ML-r2SCAN, quasi-harmonic to first order predicts that Al$_8$Zn$_7$CuO$_{20}$ (R$\bar{3}$m) has an average linear CTE at 300 K (r2SCAN) of 6.0 ppm/°C.
ML-DFT (r2SCAN) gives Sc$_4$Nb$_3$Ni (Pm) an average linear thermal expansivity at T = 300 K of 9.1 ppm/°C.
ML-r2SCAN+rVV10 gives Ga$_2$AlAsTe$_3$ (Cm) an average linear thermal expansivity at T = 300 K of 7.8 ppm/°C.
ML-r2SCAN, quasi-harmonic to first order gives cadmium telluride (F$\bar{4}$3m) an average linear CTE at 300 K (r2SCAN) of 4.9 ppm/°C.
ML-DFT (r2SCAN) predicts that vanadium monoboride (Pnma) has an average linear thermal expansivity at T = 300 K of 5.2 ppm/°C.
ML-DFT (r2SCAN) gives BaY3Te4 (P63mc) an average linear thermal expansivity at T = 300 K of 13.9 ppm/°C.
ML-DFT (r2SCAN) gives YAsO4 (P3121) an average linear thermal expansivity at T = 300 K of 6.5 ppm/°C.
ML-DFT (r2SCAN) gives BaSiN$_2$ (Pna2$_1$) an average linear thermal expansivity at T = 300 K of 7.2 ppm/°C.